# Predictions of a model fitted to DFT for possibly hypothetical materials (not simulated directly)

Calculations on FePS4 [P-1, no. 2] (at 300 K) with ML-r2SCAN+rVV10 yield an isotopically pure lattice thermal conductivity of 3.2 W/(m K).
Calculations on the Al0.125Ga0.875As0.875P0.125/InP heterojunction on InP(001) with ML-HSE06 + SOC (remark: this method failed a lab check) yield a hole barrier from the first layer into the second of 0.5 eV.
With an ML model of a dielectric-dependent hybrid + SOC, we obtain for the CaxPb1−xTiO3 (x = 0.5)/NaTaO3 heterojunction on Ba0.5Ca0.5SnO3(001) (remark: this method failed a lab check) an electron barrier from the first layer into the second of 0.4 eV.
Calculations on the (100) surface of YC [Pna21] with ML-r2SCAN+D4 yield a work function of 3.0 eV.
With ML-r2SCAN+rVV10, we obtain for the (102) face of Te2Br2F2 [P1, no. 1] a surface energy of 0.2 J/m2.
With ML-r2SCAN, we obtain for largely disordered AlHf on amorphous HfSiO4 with 2 O/nm² between them (remark: a learned potential made the glass; this method failed a lab check) an effective work function of 3.9 eV.
With ML-r2SCAN with HSE06 band edges, we obtain for the Ge(110)–RhPb2 interface (remark: this method failed a lab check) an electron barrier of 0.6 eV.
Calculations on Rb2PtF8 [C2/m] with ML-r2SCAN yield a formation energy of -2.0 eV/atom.
With ML-r2SCAN with HSE06's shift, we obtain for silicon calcium aluminum oxynitride glass (Si0.57Ca0.27Al0.16O0.825N0.55) (remark: a learned potential made the glass; this method failed a lab check) an estimated Tauc gap of 5.2 eV.
Calculations on a Pb substitutional on La (Pb_La) in La2Mg3Bi4Pt3O18 [P21/c, no. 14] with ML-DD-RSH-CAM (remark: further charges may be stable) yield a transition level above valence band (0/-1) of 0.9 eV.
Calculations on CaTi4Sn3GeO14 [P21/m, no. 11] with ML-r2SCAN yield a hole mass of 2.2 m_e.
Calculations on P42/mnm ZnF2(110) on Pm-3m BaSnO3(110) with ML-r2SCAN+rVV10 with HSE06 band edges yield a valence offset (film less substrate) of -1.6 eV.